Estimated by a model fitted to DFT

compound & space group & case & functional & result \\
\hline
hexagonal boron nitride & - & I at the N position neighboring Si at the B position & ML-HSE06 & pairing energy for Fermi energy at the valence band edge (energy cost of separating the pair) -1.6 eV \\
zinc-blende Si0.5Ge0.5 & - & Se at the Si position neighboring Sn at the Ge position, chemically ordered alloy & ML-predicted HSE06 & pairing energy for Fermi energy at the conduction band edge (energy cost of separating the pair) 0.26 eV \\
CuAu-type In0.5Ga0.5As & - & Cd at the In position neighboring Y at the Ga position, chemically ordered alloy & surrogate HSE06 & pairing energy for neutral pair from neutral constituents (energy cost of separating the pair) 0.01 eV \\
α-alumina & - & Ba at the Al position neighboring a native O interstitial & ML-HSE06 & pairing energy for Ba_{Al}[+] + O_{i}[+] ⇌ (Ba_{Al}-O_{i})[2+] (energy cost of separating the pair) 1.08 eV \\
monoclinic zirconia & P21/c, monoclinic & Al at the Zr position neighboring a Mn interstitial & ML-HSE06 & pairing energy for neutral pair from neutral constituents (energy cost of separating the pair) 3.68 eV \\
4H-silicon carbide & - & Sc at the Si position neighboring a H interstitial & estimated HSE06 & pairing energy for Sc_{Si}[-] + H_{i}[-] ⇌ (Sc_{Si}-H_{i})[2-] (energy cost of separating the pair) -0.02 eV \\
wurtzite ZnO & P63mc & Sn on Zn's site next to interstitial Zn & ML-estimated HSE06 & pairing energy for Sn_{Zn}[+] + Zn_{i}[2+] + e⁻ ⇌ (Sn_{Zn}-Zn_{i})[2+] (energy cost of separating the pair) 0.05 eV \\
2H-WSe2 & P63/mmc & Na on W's site next to a vacancy of Se & surrogate HSE06 & pairing energy for Na_{W}[0] + V_{Se}[0] ⇌ (Na_{W}-V_{Se})[0] (energy cost of separating the pair) 1.66 eV \\
InGaZnO4 & P2/m & Ga on Zn's site next to K on Ga's site, an ordered alloy & ML-estimated HSE06 & pairing energy for neutral pair from neutral constituents (energy cost of separating the pair) 2.46 eV \\
α-quartz GeO2 & P3121 & S on O's site next to a vacancy of O & ML-HSE06 & pairing energy for Fermi energy at the conduction band edge (energy cost of separating the pair) 0.4 eV \\
gallium antimonide (GaSb) & - & Zr at the Ga position neighboring a Ga vacancy & ML-predicted HSE06 & pairing energy for Zr_{Ga}[+] + V_{Ga}[-] ⇌ (Zr_{Ga}-V_{Ga})[0] (energy cost of separating the pair) 0.46 eV \\
hafnium oxide (HfO2) & Pca21, orthorhombic & Si at the Hf position neighboring a Co interstitial & estimated HSE06 & pairing energy for Si_{Hf}[0] + Co_{i}[0] ⇌ (Si_{Hf}-Co_{i})[0] (energy cost of separating the pair) 1.23 eV \\
sinoite (disilicon dinitride oxide) & - & La at the Si position neighboring S at the O position & ML-HSE06 & pairing energy for Fermi energy at the conduction band edge (energy cost of separating the pair) -0.07 eV \\
silicon (Si) & - & substitutional Al impurity neighboring a Cl interstitial & ML-HSE06 & pairing energy for Fermi energy at mid-gap (energy cost of separating the pair) 1 eV \\
gallium nitride (GaN) & - & Hf at the Ga position neighboring Mn at the Ga position & ML-estimated HSE06 & pairing energy for Hf_{Ga}[+] + Mn_{Ga}[-] ⇌ (Hf_{Ga}-Mn_{Ga})[0] (energy cost of separating the pair) 0.62 eV \\
aluminum nitride (AlN) & - & La at the Al position neighboring Li at the Al position & estimated HSE06 & pairing energy for La_{Al}[0] + Li_{Al}[0] ⇌ (La_{Al}-Li_{Al})[0] (energy cost of separating the pair) 0.86 eV \\
gallium arsenide (GaAs) & - & Fe at the Ga position neighboring Sr at the Ga position & surrogate HSE06 & pairing energy for Fermi energy at the valence band edge (energy cost of separating the pair) 0.3 eV \\
zinc-blende CdTe & F-43m & Ag on Cd's site next to interstitial Cu & surrogate HSE06 & pairing energy for neutral pair from neutral constituents (energy cost of separating the pair) 1.82 eV \\
gallium phosphide (GaP) & - & F at the P position neighboring Te at the P position & ML-predicted HSE06 & pairing energy for Fermi energy at the conduction band edge (energy cost of separating the pair) 1.35 eV \\
rhombohedral lanthanum aluminate & R-3c, rhombohedral & Mg at the Al position neighboring Sn at the Al position & surrogate HSE06 & pairing energy for Fermi energy at the valence band edge (energy cost of separating the pair) -0.09 eV \\
zircon-type hafnium silicate & - & La at the Hf position neighboring a Hf vacancy & estimated HSE06 & pairing energy for La_{Hf}[-] + V_{Hf}[4-] ⇌ (La_{Hf}-V_{Hf})[5-] (energy cost of separating the pair) -0.94 eV \\
anatase titanium dioxide & I41/amd, tetragonal & Al at the Ti position neighboring I at the O position & ML-predicted HSE06 & pairing energy for Al_{Ti}[-] + I_{O}[5+] ⇌ (Al_{Ti}-I_{O})[4+] (energy cost of separating the pair) 1.41 eV \\
cassiterite (tin dioxide) & - & Ag at the Sn position neighboring Te at the O position & ML-HSE06 & pairing energy for Fermi energy at the conduction band edge (energy cost of separating the pair) 0.88 eV \\
quartz (silica) & P3221, trigonal & F at the O position neighboring K at the Si position & ML-predicted HSE06 & pairing energy for F_{O}[+] + K_{Si}[0] ⇌ (F_{O}-K_{Si})[+] (energy cost of separating the pair) 2.85 eV \\
zinc selenide (ZnSe) & - & S at the Se position neighboring Sr at the Zn position & ML-predicted HSE06 & pairing energy for Fermi energy at mid-gap (energy cost of separating the pair) 0.18 eV \\
HfZrO4 & Pc & Al on Zr's site next to a vacancy of O, an ordered alloy & ML-estimated HSE06 & pairing energy for Al_{Zr}[-] + V_{O}[+] ⇌ (Al_{Zr}-V_{O})[0] (energy cost of separating the pair) 0.7 eV \\
cubic Sc2O3 & Ia-3 & C on Sc's site next to Si on O's site & surrogate HSE06 & pairing energy for Fermi energy at the conduction band edge (energy cost of separating the pair) 1.28 eV \\
MgO & Fm-3m & Sb on Mg's site next to Se on O's site & surrogate HSE06 & pairing energy for Fermi energy at the conduction band edge (energy cost of separating the pair) 0.68 eV \\
monoclinic gallium oxide & - & In at the Ga position neighboring a Na interstitial & ML-HSE06 & pairing energy for In_{Ga}[0] + Na_{i}[+] ⇌ (In_{Ga}-Na_{i})[+] (energy cost of separating the pair) 0.05 eV \\
hexagonal La2O3 & P-3m1 & F on O's site next to interstitial C & ML-HSE06 & pairing energy for F_{O}[+] + C_{i}[2+] ⇌ (F_{O}-C_{i})[3+] (energy cost of separating the pair) -0.12 eV \\